Properties predicted by machine learning for materials that may not exist (not first-principles results)

Calculations on CaAu4Cd2 in I4/mmm with ML-r²SCAN yield a resistivity at 300 K of 12.6 μΩ cm. Calculations on Fe5Si3 in P4/mmm with ML-GGA-PBEsol yield a resistivity at 300 K of 42.2 μΩ cm.